Output of a DFT surrogate for possibly hypothetical materials (not simulated directly)

We ran ML-r2SCAN on a-Al₂O₃ with a crystalline Al₃NbC₄ metal gate (remark: a learned potential made the glass) and found that its unrelaxed work of separation is 2.54 J m⁻².
When a-ZrO₂ with a Mn₃Lu metal gate is calculated with ML-r2SCAN (remark: a learned potential made the glass), the unrelaxed work of separation is 3.74 J m⁻².
We ran ML-r2SCAN on a-HfO₂ with a crystalline Sc₃Ni metal gate, interfacial oxygen 2 nm⁻² (remark: a learned potential made the glass) and found that its unrelaxed work of separation is 4.26 J m⁻².
When Ti3Pt on amorphous SiO2 is calculated with ML-r2SCAN (remark: a learned potential made the glass), the unrelaxed work of separation is 2.79 J m⁻².
When a-HfO₂ with a RhSc metal gate is calculated with ML-r2SCAN (remark: a learned potential made the glass), the unrelaxed work of separation is 3.42 J m⁻².
We ran ML-r2SCAN on a-HfO₂ with a crystalline HfNi metal gate, interfacial oxygen 7 nm⁻² (remark: a learned potential made the glass) and found that its unrelaxed work of separation is 4.02 J m⁻².
When a-Al₂O₃ with a Sc₃Mo metal gate, interfacial oxygen 4.5 nm⁻² is calculated with ML-r2SCAN (remark: a learned potential made the glass), the unrelaxed work of separation is 3.30 J m⁻².
When a-HfO₂ with an InOs metal gate is calculated with ML-r2SCAN (remark: a learned potential made the glass), the unrelaxed work of separation is 0.51 J m⁻².
We ran ML-r2SCAN on a-SiO₂ with a crystalline HfN metal gate (remark: a learned potential made the glass) and found that its unrelaxed work of separation is 0.72 J m⁻².
We ran ML-r2SCAN on crystalline W3Ta on amorphous HfO2 with 4.5 O/nm² between them (remark: a learned potential made the glass) and found that its unrelaxed work of separation is 3.35 J m⁻².
When crystalline NbAlN2 on amorphous HfO2 is calculated with ML-r2SCAN (remark: a learned potential made the glass), the unrelaxed work of separation is 2.95 J m⁻².
We ran ML-r2SCAN on crystalline W3TiN4 on amorphous HfSiO4 (remark: a learned potential made the glass) and found that its unrelaxed work of separation is 0.93 J m⁻².
We ran ML-r2SCAN on a-Al₂O₃ with an Al₃Ru metal gate, interfacial oxygen 4.5 nm⁻² (remark: a learned potential made the glass) and found that its unrelaxed work of separation is 2.81 J m⁻².
We ran ML-r2SCAN on a-HfO₂ with an Ag₃Hf metal gate (remark: a learned potential made the glass) and found that its unrelaxed work of separation is 1.61 J m⁻².
We ran ML-r2SCAN on ScMo on amorphous SiO2 (remark: a learned potential made the glass) and found that its unrelaxed work of separation is 3.12 J m⁻².
We ran ML-r2SCAN on Y3Ir on amorphous ZrO2 (remark: a learned potential made the glass) and found that its unrelaxed work of separation is 3.98 J m⁻².